Surrogate-model predictions

surrogate HSE06 gives Mg on Ti's site next to Sn on Ti's site in rutile TiO2 (remark: shallow levels aren't counted) a ε(0/-2) above the valence band maximum of 0.47 eV.

ML-estimated HSE06 gives Be at a site normally held by B immediately neighbouring the Ta-on-B substitution in c-BN a binding energy (positive if they attract) (Be_B(-1) + Ta_B(0) → Be_B–Ta_B(-1)) of 0.34 eV.

ML-r2SCAN predicts that Bi_Si with a neighbouring V_Si in charge state 0 in Si (diamond-cubic) has a hopping barrier for long-range diffusion of 1.97 eV.

surrogate HSE06 predicts that mobile interstitial As in charge state +2 in SiC (4H) has a hopping barrier for long-range diffusion of 2.51 eV.

surrogate HSE06 predicts that interstitially diffusing Ge, q = +4 in InP (zinc-blende) has a migration energy of 2.05 eV.

estimated HSE06 predicts that a Ca_Ga substitution paired with Si in place of one Ga atom in β-Ga2O3 has a charge-conserving binding energy for Ca_Ga(-1) + Si_Ga(+1) → Ca_Ga–Si_Ga(0) of 0.56 eV.

ML-predicted r2SCAN predicts that Au in interstitial configuration with charge -1 in LiTaO3 [R3c] (rhombohedral) has a migration enthalpy of 1.17 eV.

surrogate HSE06 predicts that a complex of substitutional Au on the Ge sublattice and a F_i interstitial in zinc-blende SiGe (an ordered alloy) has a binding energy (positive if they attract) (Fermi level at the valence band's top) of 0.53 eV.

ML-predicted HSE06 predicts that the As_Si-Cu_i complex in alpha-quartz SiO2 (remark: shallow levels aren't counted) has a location of ε(+2/+1) above the valence band edge of 2.25 eV.

ML-estimated HSE06 predicts that La occupying one Mg site as a nearest neighbour of substitutional Ca on the Mg site in rock-salt MgO has a E_B (neutral) of 0.06 eV.

ML-estimated HSE06 predicts that Be_int(+2) in SnO [P4/nmm] (tetragonal) has a long-range migration barrier of 0.76 eV.

ML-estimated HSE06 predicts that As occupying one O site and Zr substituting for Hf on neighbouring sites in monoclinic HfO2 [P21/c] has a binding energy with pair and constituents neutral of 0.08 eV.

ML-HSE06 predicts that Fe substituting for Ga next to Sn in place of one In atom in crystalline InGaZnO4, with Ga and Zn ordered in rows has a neutral binding energy of 0.56 eV.

estimated HSE06 gives the first-neighbour pair formed by the Sc-on-Ga substitution and substitutional Si on the Ga site in zinc-blende GaAs [F-43m] an energy lowering upon pairing, Sc_Ga(0) + Si_Ga(+1) → Sc_Ga–Si_Ga(+1) of 0.03 eV.

ML-predicted HSE06 predicts that a single K interstitial as a nearest neighbour of W substituting for Al in θ-Al2O3 has a binding energy of the pair in charge state +1 of 0.29 eV.

ML-predicted HSE06 gives As on N's site next to Ca on Al's site in wurtzite AlN (remark: shallow levels aren't counted) a +3/+2 thermodynamic level (from VBM) of 0.9 eV.

ML-estimated HSE06 gives N on O's site next to interstitial Be in A-La2O3 (remark: shallow levels aren't counted) a +4/+1 level, VBM-referenced of 1.56 eV.

ML-HSE06 gives Re_i in charge state +2 in Sc2O3 (bixbyite) a migration barrier of 2.36 eV.

ML-predicted HSE06 predicts that F at an O site beside C on the O site in wurtzite ZnO [P63mc] (remark: shallow levels aren't counted) has a ε(+5/+3) above the valence band maximum of 0.01 eV.

ML-predicted HSE06 gives Hf substituting for Ga paired with a vacancy on the Ga site in wurtzite GaN an energy released by the reaction Hf_Ga(+1) + v_Ga(-3) → Hf_Ga–v_Ga(-2) of 1.88 eV.

estimated HSE06 predicts that C on Hf's site next to Nb on Hf's site in hafnon, HfSiO4 (remark: shallow levels aren't counted) has a thermodynamic charge transition level (-4/-5) from the valence band of 6.59 eV.

ML-predicted HSE06 predicts that a F_i interstitial beside substitutional Zr on the Zn sublattice in zinc-blende ZnSe [F-43m] has a stabilization energy of the pair in Zr_Zn(+2) + F_i(-1) → Zr_Zn–F_i(+1) of 1.08 eV.

ML-HSE06 predicts that the 1NN complex of In occupying one Zr site with Mo occupying one Zr site in monoclinic ZrO2 (remark: shallow levels aren't counted) has a +2/+1 level, VBM-referenced of 0.24 eV.

ML-predicted r2SCAN predicts that the +3 state of Sb in interstitial configuration in LaAlO3 [R-3c] (rhombohedral) has a migration barrier of 1.82 eV.

ML-predicted HSE06 gives a complex of the Ge monovacancy and interstitial Fe at nearest-neighbour separation in rutile GeO2 [P42/mnm] (remark: shallow levels aren't counted) a transition level above valence band (-1/-2) of 2.55 eV.

ML-HSE06 predicts that Be substituting for Sr next to one Sc atom in place of a host Sr atom in antiferrodistortive SrTiO3 has a neutral-state association energy of 0.01 eV.

ML-predicted r2SCAN gives diffusing Bi interstitials carrying total charge +1 in Si3N4 (β-phase) an energy barrier for diffusion (excluding formation) of 0.18 eV.

surrogate HSE06 predicts that substitutional F on the O sublattice paired with S replacing an O atom in bixbyite Y2O3 (remark: shallow levels aren't counted) has a transition level above valence band (+3/+1) of 1.46 eV.

surrogate HSE06 gives Mo migration by the vacancy mechanism in BeO [P63mc] (wurtzite, on Be's site, paired with a vacancy of Be, charge +2) an activation energy for migration of 3.01 eV.

surrogate HSE06 predicts that the Se-on-P substitution directly beside an interstitial N atom in zinc-blende GaP has a stabilization energy of the pair in Se_P(+1) + N_i(0) → Se_P–N_i(+1) of -0.01 eV.

ML-predicted HSE06 predicts that P on O's site next to interstitial F in ceria (CeO2) [Fm-3m] (remark: shallow levels aren't counted) has a thermodynamic 0/-2 level above the valence band of 2.5 eV.

ML-predicted HSE06 gives a complex of beryllium replacing a carbon atom and a beryllium atom occupying a carbon site in diamond a binding energy, neutral complex from neutral partners of 4.23 eV.